At the ML-r²SCAN level, Fe3Pd3Si2 [Pmmm] shows an elastic constant (C11) of 228 GPa.